Surrogate-model predictions

Task: estimate the estimated HSE06 result for the first-neighbour pair formed by an interstitial Fe atom and substitutional In on the B site in bulk hexagonal BN (remark: shallow levels aren't counted).
Answer: ε(0/-1) measured down from the conduction band edge 1.07 eV

Task: estimate the ML-predicted HSE06 result for F occupying one N site as a nearest neighbour of an interstitial Ga atom in hexagonal GaN (remark: shallow levels aren't counted).
Answer: transition level below conduction band (+1/0) 0.18 eV

Q: What does estimated HSE06 give for the Mg-on-Ge substitution and substitutional Zn on the Ge site side by side in germanium (remark: shallow levels aren't counted)?
A: The ε(-2/-3) measured down from the conduction band edge is 0.26 eV.

Q: What does ML-estimated HSE06 give for Se on As's site next to a vacancy of Ga in zinc-blende GaAs (remark: shallow levels aren't counted)?
A: The 0/-1 transition level relative to the CBM (downward) is 1.12 eV.

Task: estimate the ML-predicted HSE06 result for a complex of the Cd-on-Al substitution and substitutional Ga on the Al site at nearest-neighbour separation in alpha-Al2O3 in R-3c (remark: shallow levels aren't counted).
Answer: transition level below conduction band (-1/-3) 0.29 eV

Q: What does surrogate HSE06 give for one S atom in place of a host O atom with a single O interstitial as its nearest neighbour in β-Ga2O3 (remark: shallow levels aren't counted)?
A: The +4/+2 level below the conduction band minimum is 2.94 eV.

Task: estimate the ML-predicted HSE06 result for the Ag_Si-S_Si complex in diamond cubic Si (remark: shallow levels aren't counted).
Answer: transition level below conduction band (+1/0) 0.73 eV

Q: What does ML-HSE06 give for the N_P-Sb_In pair in zinc-blende InP (remark: shallow levels aren't counted)?
A: The +2/+1 level below the conduction band minimum is 0.82 eV.